| Compound | Space group | System | Method | Remark | Acceptor ionization energy (0/-) [eV] |
|---|---|---|---|---|---|
| MgSiAs2 | I-42d | Li on Mg's site | ML-r2SCAN with HSE06 band edges | further charges may be stable | 0.09 |
| ordered Hf₀.₅Ti₀.₅O₂ | I4₁/a | hydrogen in an interstitial position | ML-DD-RSH-CAM | further charges may be stable | 5.06 |
| Ba₂InSbO₆ | Fm-3m | potassium-for-barium substitution | ML-r2SCAN with HSE06 band edges | further charges may be stable | 0.54 |
| ordered MgBr₀.₅Cl₁.₅ | R-3m | lithium-for-magnesium substitution | ML-r2SCAN+rVV10 with HSE06 band edges | further charges may be stable | 1.56 |
| CaYCuTeSe₂ | Cmcm | magnesium-for-yttrium substitution | ML-r2SCAN+rVV10 with HSE06 band edges | further charges may be stable | 0.03 |
| InCrSe₃ | Pnma | vacancy on the indium sublattice | ML-r2SCAN with HSE06 band edges | further charges may be stable | 0.59 |
| Ti3N4 | I-43d | interstitial N | ML-HSE | further charges may be stable | 0.52 |
| PtO₂ | C2/c | tin-for-platinum substitution | ML-HSE | further charges may be stable | 2.45 |
| SrAu₂O₄ | I4₁/a | nitrogen-for-oxygen substitution | ML-DD-RSH-CAM | further charges may be stable | 3.15 |
| Ba₂Sr₃Nb₁₀O₃₀ | P1 | vacancy on the barium sublattice | ML-DD-RSH-CAM | further charges may be stable | 1.77 |
| ordered ZnTe₀.₅Se₀.₅ | Cm | lithium-for-zinc substitution | ML-HSE | further charges may be stable | 0.03 |
| Ba₂AlNbO₆ | Fm-3m | iridium-for-niobium substitution | ML-r2SCAN with HSE06 band edges | further charges may be stable | 2.07 |
| monazite LaPO₄ | - | phosphorus on the lanthanum site | ML-r2SCAN with HSE06 band edges | further charges may be stable | 5.37 |
| LaYCoAlO₆ | Pc | germanium-for-yttrium substitution | ML-HSE | further charges may be stable | 2.93 |
| N₂O₃(SeO₄)₂ | C2/c | nitrogen self-interstitial | ML-r2SCAN with HSE06 band edges | further charges may be stable | 3.00 |
| Ga3AlN4 | Cm | Si on Ga's site | ML-HSE | further charges may be stable | 4.03 |
| RbYS₂ | R-3m | zirconium-for-yttrium substitution | ML-r2SCAN+rVV10 with HSE06 band edges | further charges may be stable | 3.29 |
| Cu₂CdSiSe₄ | Pmn2₁ | lithium-for-cadmium substitution | ML-r2SCAN with HSE06 band edges | further charges may be stable | 0.06 |
| ordered Sr₀.₅Ca₀.₅O₂ | I4₁/amd | vacancy on the oxygen sublattice | ML-r2SCAN with HSE06 band edges | further charges may be stable | 2.56 |
| Cu₂Ga₂Te₃S | C2 | vacancy on the copper sublattice | ML-DD-RSH-CAM | further charges may be stable | 0.00 |
| SrY₂Si₃O₁₀ | P-1 | nitrogen-for-oxygen substitution | ML-r2SCAN with HSE06 band edges | further charges may be stable | 2.62 |
| SrPtWO₆ | P312 | tantalum-for-tungsten substitution | ML-DD-RSH-CAM | further charges may be stable | 1.61 |
| ordered GaAs₀.₅P₀.₅ | P-4m2 | zinc-for-gallium substitution | ML-HSE | further charges may be stable | 0.02 |
| KBe₄P₃ | Cmcm | vanadium-for-beryllium substitution | ML-HSE | further charges may be stable | 1.58 |
| BeGeN2 | I-42d | Be on Ge's site | ML-r2SCAN with HSE06 band edges | further charges may be stable | 0.95 |
| Mg2HfO4 | Fd-3m | Al on Hf's site | ML-r2SCAN with HSE06 band edges | further charges may be stable | 1.70 |
| mullite-type Bi₂Al₄O₉ | - | lead-for-bismuth substitution | ML-r2SCAN with HSE06 band edges | further charges may be stable | 1.25 |
| BiGaSe₃ | P2₁/m | selenium on the gallium site | ML-HSE | further charges may be stable | 0.61 |
| BeHgBS₃ | Pna2₁ | beryllium self-interstitial | ML-DD-RSH-CAM | further charges may be stable | 2.68 |
| Ag₃CuS₂ | P1 | arsenic-for-sulfur substitution | ML-HSE | further charges may be stable | 0.31 |
| Ca₃MgPtO₆ | R-3c | oxygen self-interstitial | ML-r2SCAN with HSE06 band edges | further charges may be stable | 2.30 |
| norsethite BaMg(CO₃)₂ | R-3c | cobalt-for-magnesium substitution | ML-r2SCAN with HSE06 band edges | further charges may be stable | 5.03 |